Estimates, from a fitted model

Table. ML-estimated elastic stiffness c_11 [GPa].
Co0.98Ni0.02: 276
Cr2Mn4SmGe6: 237
Sr7Au1.2Te1.8: 42.5
Zr2PrAl9: 184
Co0.9Rh0.1: 262
Nb3.9Ge0.1: 251
IN: 12.5
Pt5Gd: 275